Approximate values: calculated results with some random noise added.

What does approximate r²SCAN give for the partitioning energy (bulk Ge minus bulk Si) of Se incorporated on Ge or Si sites at the boundary between the Ge layer and the underlying Si(111) (1.95 × 10¹⁴ atoms per square centimeter)? about 0.2 eV.
The approximate r²SCAN+rVV10 with HSE06 band edges value of the conduction band offset of InNbO₄ with respect to InF₃ for P2/c InNbO4(110) on R-3c InF3(10-14) is -0.2 eV.
Note that the approximate r²SCAN E(solute at interface) − E(solute in bulk GaN) for B in place of Ga or In at the interface of In0.25Ga0.75N on GaN(0001) (0.71×10¹⁴ per cm²) is -0.3 eV.
Density functional theory with approximate r²SCAN puts the migration barrier in the (0 0 1) plane for interstitial Cl diffusion in hexagonal BN (P6₃/mmc, no. 194, hexagonal, q = +1) (remark: The lowest form's or the saddle's largest moves, in the smaller cell and then in HSE06, add up to over 0.8 Å, so HSE06's value is less sure) at 0.09 eV.
Turning to a defect pair of a C-for-O substitution and a La-for-Zr substitution in monoclinic ordered Hf₀.₅Zr₀.₅O₂ (Pc, no. 7, chemically ordered alloy) (remark: the host may rearrange around C_O–La_Zr(+5); C_O–La_Zr(+5) may not be converged; the host may rearrange around C_O–La_Zr(+3)), the approximate HSE06 (+5/+3) thermodynamic transition level below the conduction band edge amounts to 2.7 eV.
With exchange and correlation described by approximate HSE06, the metastable (-1/-2) thermodynamic transition level above the valence band edge for a N interstitial defect in monoclinic HfO₂ (P2₁/c, no. 14) (remark: N_i can rearrange into a lower defect) is 4.16 eV.
The energy at the Ga site in the second atomic layer of GaSb relative to the main interface site that approximate HSE06 assigns to Be in place of Ga at the interface of InAs on GaSb(001) (1.33×10¹⁴ per cm²) is -0.02 eV.
The barrier to long-range migration in three dimensions for interstitial Ag diffusion in cubic Y₃Al₅O₁₂ (Ia-3d, no. 230, garnet, q = +1), according to approximate r²SCAN, is about 1.05 eV.
For the Si/Si₀.₇₅Ge₀.₂₅(001) heterostructure with C replacing an interfacial Ge or Si atom (1.66 × 10¹⁴ atoms per square centimeter) (remark: the alloy is an ordered stand-in), the approximate HSE06 E(solute in Si) − E(solute in Si₀.₇₅Ge₀.₂₅) is -0.1 eV.
Modelling N migration by the vacancy mechanism in Al2O3 (C2/m, θ-phase, on O's site, paired with a vacancy of O, charge +1) with approximate r²SCAN, one finds that the upper limit of the migration energy within the (1 0 0) plane is about 3.82 eV.
Checked the approximate r²SCAN (VASP, relaxed, k points: 4, spin orbit: False) electron injection barrier shift for substitutional Sn on Si site 1 (2 Ti and 5 Si neighbors) in layer 1 of the a-Ti₀.₆₂Si₀.₃₈/Si interface (sample 2) and got 0.02 eV.
Approximate r²SCAN+rVV10 | the 1L-antimonene/NbS₂ interface | unrelaxed interfacial cleavage energy | 0.49 J/m2
What does approximate r²SCAN give for the E(solute at interface) − E(solute in bulk GaAs) of N in place of As at the interface of In0.25Ga0.75As on GaAs(001) (1.56×10¹⁴ per cm²)? -0.13 eV.
The table lists the approximate HSE06 pair binding energy (> 0 is attractive) for Zn_Ga′ + V_Ga× + h⁺ ⇌ (Zn_Ga–V_Ga)× for a defect pair of a Zn-for-Ga substitution and a Ga vacancy in GaAs (remark: Zn_Ga–v_Ga(0) can rearrange into a lower defect; the host may rearrange around Zn_Ga–v_Ga(0); Zn_Ga–v_Ga can rearrange into a lower defect; v_Ga can rearrange into a lower defect) as 0.52 eV.
The (+1/0) thermodynamic transition level above the valence band edge for a defect pair of a Mg-for-Hf substitution and a Sc-for-Hf substitution in monoclinic ordered Hf₀.₅Zr₀.₅O₂ (Pc, no. 7, chemically ordered alloy) (remark: the host may rearrange around Mg_Hf–Sc_Hf(+1); the host may rearrange around Mg_Hf–Sc_Hf(0)), according to approximate PBE0, is 1.10 eV.
For a defect pair of a Ga-for-Si substitution and a C vacancy in 4H-SiC, approximate r²SCAN gives the ΔE relative to the closest pair (lowest found, q = -1, d = 3.61 Å) as about 0.94 eV.
